ML estimates for materials that may not exist

[ML-r²SCAN+rVV10] Hg4PoTe3 in P3_121: mean lattice thermal conductivity with one isotope of each element at 300 K by the Boltzmann equation in r2SCAN = 0.39 W/(m K)
[ML-r2SCAN meta-GGA] Cd2MgS3 in Cmc2_1, temperature: 300: mean lattice thermal conductivity with one isotope of each element at 300 K by the Boltzmann equation in r2SCAN = 6.9 W/(m K)
[ML-r2SCAN meta-GGA] zinc orthoarsenate in R3: mean lattice thermal conductivity with one isotope of each element at 300 K by the Boltzmann equation in r2SCAN = 1.83 W/(m K)
[ML-r2SCAN meta-GGA] AgPtRhO4 in Imma: mean lattice thermal conductivity with one isotope of each element at 300 K by the Boltzmann equation in r2SCAN = 7.0 W/(m K)
[ML-r²SCAN+rVV10] LiBeAl2Ge3SbTe9 in Cm, at 300 K: isotopically pure lattice thermal conductivity = 1.53 W/(m K)
[ML-r²SCAN+rVV10] Cs2BeSiTe4 in Cc: mean lattice thermal conductivity with one isotope of each element at 300 K by the Boltzmann equation in r2SCAN = 0.44 W/(m K)
[ML-r²SCAN+rVV10] BiSc7In24S48 in R3, at 300 K: isotopically pure lattice thermal conductivity = 1.53 W/(m K)
[ML-r²SCAN+rVV10] LiHoCdP2 in Pnma: mean lattice thermal conductivity with one isotope of each element at 300 K by the Boltzmann equation in r2SCAN = 2.96 W/(m K)